# Predictions of a model fitted to DFT for materials that may not exist (not calculations)

Crystal; Symmetry; Theory; Static permittivity
PdNi3Tl4O14; No. 166; ML-HSEsol; 18.5